ML estimates

Q: What does ML-r²SCAN give for Zr4VMoC2N2 in Pmma?
A: The estimated electronic band gap is 0.0 eV.

Task: estimate the ML-r²SCAN result for NbCu9Ag2 in P4/mmm.
Answer: estimated electronic band gap 0.0 eV

Q: What does ML-r²SCAN give for Na25ZrNb7O32 in P1?
A: The estimated electronic band gap is 3.9 eV.

Q: What does ML-r²SCAN give for Pt2Cu9Ir in P4/mmm?
A: The estimated electronic band gap is 0.0 eV.

Q: What does ML-r²SCAN+rVV10 give for LaSb3Te6 in Cm?
A: The estimated electronic band gap is 0.6 eV.

Task: estimate the ML-r²SCAN result for CaBi2Pt9 in R-3m.
Answer: estimated electronic band gap 0.0 eV

Task: estimate the ML-r²SCAN+U result for Sr4VNb3O12 in Im-3m.
Answer: estimated electronic band gap 0.0 eV

Task: estimate the ML-r²SCAN result for Sc15Si2N15 in R3m.
Answer: estimated electronic band gap 0.0 eV